Machine-learning estimates, not calculations

{"compound": "Cmcm Pd3S(111) on P63/mmc Ta2AlC(0001)", "method": "ML-r2SCAN+rVV10", "ideal work of separation [J m-2]": 4.56}
{"compound": "ScAlN2(110) [Pmc21] [wurtzite (10-10)] with a NiAs(10-10) [P63/mmc] overlayer", "method": "ML-r2SCAN+rVV10", "remark": "this method failed a lab check: work of separation", "ideal work of separation [J m-2]": 1.27}
{"compound": "Fm-3m Co2MnGe(100) on Fd-3m MgAl2O4(100)", "method": "ML-r2SCAN+rVV10", "remark": "this method failed a lab check: work of separation", "ideal work of separation [J m-2]": 2.45}
{"compound": "SrSnO3(010) [Pnma] with a ZrTe2(0001) [P-3m1] overlayer", "method": "ML-r2SCAN+rVV10", "remark": "this method failed a lab check: work of separation", "ideal work of separation [J m-2]": 0.41}
{"compound": "Sn(100) [I41/amd] with a Pt2Si(100) [I4/mmm] overlayer", "method": "ML-r2SCAN+rVV10", "ideal work of separation [J m-2]": 1.88}
{"compound": "GeTe(110) [Fm-3m] with a RuAl(110) [Pm-3m] overlayer", "method": "ML-r2SCAN+rVV10", "remark": "this method failed a lab check: work of separation", "ideal work of separation [J m-2]": 2.81}
{"compound": "Ni3C(01-12) [R-3c] with an Al(111) [Fm-3m] overlayer", "method": "ML-r2SCAN+rVV10", "ideal work of separation [J m-2]": 4.38}
{"compound": "C(0001) [P63/mmc] with a CuSe2(101) [Pnnm] overlayer", "method": "ML-r2SCAN+rVV10", "ideal work of separation [J m-2]": 0.27}
{"compound": "Ag(111) on an Al2SiO5(101) (andalusite type) substrate", "method": "ML-r2SCAN+rVV10", "remark": "this method failed a lab check: a work of adhesion's change between two substrates", "ideal work of separation [J m-2]": 0.55}
{"compound": "Pnma Sb2S3(101) on P2/c InTaO4(110)", "method": "ML-r2SCAN+rVV10", "ideal work of separation [J m-2]": 0.41}
{"compound": "Fdd2 Y3Ge5(010) on P63/mmc Zr2InN(0001)", "method": "ML-r2SCAN+rVV10", "ideal work of separation [J m-2]": 2.98}
{"compound": "Pm-3m NbRh3(111) on P4/mbm V3B2(100)", "method": "ML-r2SCAN+rVV10", "ideal work of separation [J m-2]": 5.11}
{"compound": "SmSF(001) [P4/nmm] with a Co2MnSi(110) [Fm-3m] overlayer", "method": "ML-r2SCAN+rVV10", "remark": "this method failed a lab check: work of separation", "ideal work of separation [J m-2]": 1.43}
{"compound": "Zr2Se(010) [Pnnm] with a Pt(111) [Fm-3m] overlayer", "method": "ML-r2SCAN+rVV10", "ideal work of separation [J m-2]": 4.51}
{"compound": "V(111) [Im-3m] with a LiPd(10-10) [P-6m2] overlayer", "method": "ML-r2SCAN+rVV10", "ideal work of separation [J m-2]": 3.86}
{"compound": "YB2(10-11) [P6/mmm] with a PaN(100) [Fm-3m] overlayer", "method": "ML-r2SCAN+rVV10", "ideal work of separation [J m-2]": 1.84}
{"compound": "Pm-3m CoGa(111) on R-3m RbHoSe2(0001)", "method": "ML-r2SCAN+rVV10", "remark": "this method failed a lab check: work of separation", "ideal work of separation [J m-2]": 0.49}
{"compound": "Nb4AlC3(0001) [P63/mmc] with a Pt3Si(11-1) [C2/m] overlayer", "method": "ML-r2SCAN+rVV10", "ideal work of separation [J m-2]": 5.11}
{"compound": "R-3 ZnSnF6(01-12) on Pnma K2SO4(100)", "method": "ML-r2SCAN+rVV10", "ideal work of separation [J m-2]": 0.47}
{"compound": "ZnGeN2(100) [Pna21] with a NiSb2(010) [Pnnm] overlayer", "method": "ML-r2SCAN+rVV10", "remark": "this method failed a lab check: work of separation", "ideal work of separation [J m-2]": 1.45}
{"compound": "Ga(010) on ReB2(11−20) (rhenium diboride structure)", "method": "ML-r2SCAN+rVV10", "remark": "this method has passed no lab check, and failed one on pairs that react", "ideal work of separation [J m-2]": 3.13}
{"compound": "Pm-3m TmIn3(100) on Pm-3m RuAl(110)", "method": "ML-r2SCAN+rVV10", "ideal work of separation [J m-2]": 3}
{"compound": "GaSe(0001) [P-6m2] with a PtIn2(110) [Fm-3m] overlayer", "method": "ML-r2SCAN+rVV10", "remark": "this method failed a lab check: work of separation", "ideal work of separation [J m-2]": 0.39}
{"compound": "P21/c Co2Al9(001) on Cmcm Hf3AlN(001)", "method": "ML-r2SCAN+rVV10", "ideal work of separation [J m-2]": 3.16}
{"compound": "Pm-3m FeNi3(110) on Fm-3m Al(111)", "method": "ML-r2SCAN+rVV10", "ideal work of separation [J m-2]": 4.41}
{"compound": "I41md NbAs(001) on Cmcm ZrGe2(010)", "method": "ML-r2SCAN+rVV10", "ideal work of separation [J m-2]": 4.4}
{"compound": "P6/mmm TiB2(10-11) on F-43m InSb(110)", "method": "ML-r2SCAN+rVV10", "remark": "this method failed a lab check: work of separation", "ideal work of separation [J m-2]": 1.34}
{"compound": "InP(100) [F-43m] with a KH(110) [Fm-3m] overlayer", "method": "ML-r2SCAN+rVV10", "ideal work of separation [J m-2]": 1.25}
{"compound": "AlGaN2(010) [Pmc21] [wurtzite (10-10)] with a VP(10-10) [P63/mmc] overlayer", "method": "ML-r2SCAN+rVV10", "remark": "this method failed a lab check: work of separation", "ideal work of separation [J m-2]": 1.34}
{"compound": "AlF3(11-20) [R-3c] with an YZn(110) [Pm-3m] overlayer", "method": "ML-r2SCAN+rVV10", "remark": "this method failed a lab check: work of separation", "ideal work of separation [J m-2]": 1.44}
{"compound": "Sr3BiN(110) [Pm-3m] with a NbSb2(001) [C2/m] overlayer", "method": "ML-r2SCAN+rVV10", "remark": "this method failed a lab check: work of separation", "ideal work of separation [J m-2]": 1.05}
{"compound": "Pm-3n V3Sb(110) on P63/mmc Sm(0001)", "method": "ML-r2SCAN+rVV10", "ideal work of separation [J m-2]": 3.34}